melt-quenched amorphous Al$_{0.51}$Si$_{0.49}$O$_x$N$_y$ (N/(N+O) = 0.41) / ML-r2SCAN meta-GGA (remark: a learned potential made the glass) / zero-frequency dielectric constant: 8
amorphous Al54Si46 oxynitride with 42% N / ML-r2SCAN meta-GGA (remark: a learned potential made the glass) / zero-frequency dielectric constant: 8
amorphous Zr83Co17 oxide / ML-r2SCAN meta-GGA (remark: a learned potential made the glass) / zero-frequency dielectric constant: 23
melt-quenched amorphous In$_{0.72}$Zn$_{0.14}$Ga$_{0.14}$O$_{1.43}$ / ML-r2SCAN meta-GGA (remark: a learned potential made the glass) / zero-frequency dielectric constant: 15
amorphous Co63Ba30Al7 oxide / ML-r2SCAN meta-GGA (remark: a learned potential made the glass) / zero-frequency dielectric constant: 13
amorphous Al77Ni15Zr8 oxide / ML-r2SCAN meta-GGA (remark: a learned potential made the glass) / zero-frequency dielectric constant: 10
melt-quenched amorphous Ge$_4$Se$_{96}$ / ML-r2SCAN meta-GGA (remark: a learned potential made the glass) / zero-frequency dielectric constant: 8
amorphous Zr67Si33 oxynitride with 17% N / ML-r2SCAN meta-GGA (remark: a learned potential made the glass) / zero-frequency dielectric constant: 17
amorphous In48Ti31Zn21 oxide / ML-r2SCAN meta-GGA (remark: a learned potential made the glass) / zero-frequency dielectric constant: 19
melt-quenched amorphous Zn$_{0.57}$Ga$_{0.18}$Si$_{0.18}$In$_{0.07}$O$_{1.305}$ / ML-r2SCAN meta-GGA (remark: a learned potential made the glass) / zero-frequency dielectric constant: 11
amorphous W34Ag33Ga33 oxide / ML-r2SCAN meta-GGA (remark: a learned potential made the glass) / zero-frequency dielectric constant: 12
melt-quenched amorphous Ba$_{0.62}$Hf$_{0.38}$O$_{1.38}$ / ML-r2SCAN meta-GGA (remark: a learned potential made the glass) / zero-frequency dielectric constant: 16
amorphous W81Ti16Si3 oxide / ML-r2SCAN meta-GGA (remark: a learned potential made the glass) / zero-frequency dielectric constant: 12
melt-quenched amorphous Zr$_{0.5}$Al$_{0.3}$La$_{0.2}$O$_{1.75}$ / ML-r2SCAN meta-GGA (remark: a learned potential made the glass) / zero-frequency dielectric constant: 20
melt-quenched amorphous Ti$_{0.66}$Hf$_{0.27}$Zr$_{0.07}$O$_2$ / ML-r2SCAN meta-GGA (remark: a learned potential made the glass) / zero-frequency dielectric constant: 26
melt-quenched amorphous Zn$_{0.68}$Mg$_{0.29}$Bi$_{0.03}$O$_{1.015}$ / ML-r2SCAN meta-GGA (remark: a learned potential made the glass) / zero-frequency dielectric constant: 12
melt-quenched amorphous In$_{0.42}$Ga$_{0.31}$Zr$_{0.16}$Al$_{0.11}$O$_{1.58}$ / ML-r2SCAN meta-GGA (remark: a learned potential made the glass) / zero-frequency dielectric constant: 15
melt-quenched amorphous Y$_{0.48}$Al$_{0.44}$Si$_{0.08}$O$_{1.54}$ / ML-r2SCAN meta-GGA (remark: a learned potential made the glass) / zero-frequency dielectric constant: 13
melt-quenched amorphous Si$_{0.76}$Ba$_{0.24}$O$_{1.76}$ / ML-r2SCAN meta-GGA (remark: a learned potential made the glass) / zero-frequency dielectric constant: 6.9
melt-quenched amorphous Bi$_{19}$Se$_{52}$Te$_{29}$ / ML-r2SCAN meta-GGA (remark: a learned potential made the glass) / zero-frequency dielectric constant: 28
melt-quenched amorphous Al$_{0.41}$Si$_{0.41}$Ta$_{0.18}$O$_{1.885}$ / ML-r2SCAN meta-GGA (remark: a learned potential made the glass) / zero-frequency dielectric constant: 6.8
melt-quenched amorphous H$_8$Hf$_{10}$O$_6$Si$_{76}$ (density 2.135 g/cm³) / ML-r2SCAN meta-GGA (remark: a learned potential made the glass) / zero-frequency dielectric constant: 15
melt-quenched amorphous As$_{18}$Ge$_{32}$S$_4$Se$_{46}$ / ML-r2SCAN meta-GGA (remark: a learned potential made the glass) / zero-frequency dielectric constant: 12
melt-quenched amorphous Si$_{0.32}$Zr$_{0.29}$Ge$_{0.2}$Ti$_{0.19}$O$_2$ / ML-r2SCAN meta-GGA (remark: a learned potential made the glass) / zero-frequency dielectric constant: 11
melt-quenched amorphous Zr$_{0.68}$Y$_{0.32}$O$_{1.84}$ / ML-r2SCAN meta-GGA (remark: a learned potential made the glass) / zero-frequency dielectric constant: 22
amorphous Ta55Mo22Zr15Ti8 oxide / ML-r2SCAN meta-GGA (remark: a learned potential made the glass) / zero-frequency dielectric constant: 19
melt-quenched amorphous Ge$_{20}$S$_{15}$Se$_{48}$Te$_{17}$ / ML-r2SCAN meta-GGA (remark: a learned potential made the glass) / zero-frequency dielectric constant: 10
melt-quenched amorphous B$_{0.43}$Y$_{0.31}$Si$_{0.26}$O$_{1.63}$ / ML-r2SCAN meta-GGA (remark: a learned potential made the glass) / zero-frequency dielectric constant: 8
melt-quenched amorphous Ba$_{55}$H$_{42}$N$_3$ (density 2.025 g/cm³) / ML-r2SCAN meta-GGA (remark: a learned potential made the glass) / zero-frequency dielectric constant: 14
melt-quenched amorphous Sn$_{0.38}$In$_{0.26}$Ge$_{0.18}$W$_{0.18}$O$_{2.05}$ / ML-r2SCAN meta-GGA (remark: a learned potential made the glass) / zero-frequency dielectric constant: 13
melt-quenched amorphous B$_{21}$Mo$_{10}$N$_{33}$Si$_{36}$ (density 2.658 g/cm³) / ML-r2SCAN meta-GGA (remark: a learned potential made the glass) / zero-frequency dielectric constant: 13
melt-quenched amorphous Ga$_{31}$Se$_{69}$ / ML-r2SCAN meta-GGA (remark: a learned potential made the glass) / zero-frequency dielectric constant: 11